Estimated by a model fitted to DFT

Crystal & Method & Remark & Ideal work of separation [J m⁻²] \\
\hline
Pm-3m TiTc(100) on P4/mmm Ba2Nb5O9(001) & surrogate r2SCAN+rVV10 & - & 2.3 \\
film of Fd$\bar{3}$m HfMo$_{2}$ (111) on Pa$\bar{3}$ RuTe$_{2}$ (100) & surrogate r2SCAN+rVV10 & this method failed a lab check: work of separation & 2.9 \\
Rh (111) on Si-ended V$_{3}$Si (111) & surrogate r2SCAN+rVV10 & this method has passed no lab check, and failed one on pairs that react & 5.1 \\
P63/mmc NiSb(10-11) on I4/mmm Bi2O2Se(101) & surrogate r2SCAN+rVV10 & this method failed a lab check: work of separation & 1.2 \\
film of I4/mcm TiSb$_{2}$ (110) on Pm$\bar{3}$m CoGa (110) & surrogate r2SCAN+rVV10 & - & 2.2 \\
Rh(111) on Y2O3(110) (bixbyite structure) & surrogate r2SCAN+rVV10 & this method failed a lab check: a work of adhesion's change between two substrates & 2 \\
film of P4$_{2}$/n Nb$_{3}$Si (100) on I4/mmm In (110) & surrogate r2SCAN+rVV10 & - & 2.6 \\
film of Fm$\bar{3}$m Au (111) on P6$_{3}$mc CdSe (11$\bar{2}$0) & surrogate r2SCAN+rVV10 & this method failed a lab check: work of separation & 0.8 \\
P63/mmc Zr(10-10) on P2/c ZnWO4(010) & surrogate r2SCAN+rVV10 & this method failed a lab check: work of separation & 2.5 \\
P4/mbm Hf3Si2(110) on Pmn21 WTe2(001) & surrogate r2SCAN+rVV10 & - & 1.8 \\
Cmc21 MoP2(010) on P41212 SiO2(001) & surrogate r2SCAN+rVV10 & this method failed a lab check: work of separation & 1.8 \\
film of Fm$\bar{3}$m Rh (100) on Pmmn Cu$_{3}$Al (001) & surrogate r2SCAN+rVV10 & - & 4.2 \\
Ba (110) on HfSi (210) & surrogate r2SCAN+rVV10 & this method has passed no lab check, and failed one on pairs that react & 1.5 \\
film of Fm$\bar{3}$m Co$_{2}$MnSi (111) on P4$_{2}$/mnm SnO$_{2}$ (100) & surrogate r2SCAN+rVV10 & this method failed a lab check: work of separation & 2.3 \\
P-3m1 Sb2Te(0001) on Pnma LaBO3(011) & surrogate r2SCAN+rVV10 & this method failed a lab check: work of separation & 0.3 \\
film of P$\bar{6}$2m Pt$_{2}$Ge (10$\bar{1}$0) on P6$_{3}$/mmc Ti$_{3}$Al (0001) & surrogate r2SCAN+rVV10 & - & 4.6 \\
film of Im$\bar{3}$m Nb (110) on Pm$\bar{3}$m Cu$_{3}$Au (110) & surrogate r2SCAN+rVV10 & - & 3.8 \\
film of Cmcm Fe$_{3}$Al$_{2}$Si$_{4}$ (001) on Cmcm ScSi (111) & surrogate r2SCAN+rVV10 & - & 2.7 \\
film of Fd$\bar{3}$m LaNi$_{2}$ (100) on P4/nmm ZrSiS (001) & surrogate r2SCAN+rVV10 & - & 1.8 \\
Pm-3m YPd3(111) on R-3c InF3(01-12) & surrogate r2SCAN+rVV10 & this method failed a lab check: work of separation & 1.6 \\
film of Pm$\bar{3}$m YAg (100) on Pm$\bar{3}$m Cu$_{3}$Au (110) & surrogate r2SCAN+rVV10 & - & 3.6 \\
film of Pm$\bar{3}$m TmIn$_{3}$ (111) on Pm$\bar{3}$m TiRe (100) & surrogate r2SCAN+rVV10 & - & 3.4 \\
film of C2/m Nb$_{6}$C$_{5}$ (110) on Cmc2$_{1}$ Bi$_{2}$GeO$_{5}$ (100) & surrogate r2SCAN+rVV10 & this method failed a lab check: work of separation & 2.6 \\
Cr (110) on CoSi$_{2}$ (110) & surrogate r2SCAN+rVV10 & this method has passed no lab check, and failed one on pairs that react & 4.1 \\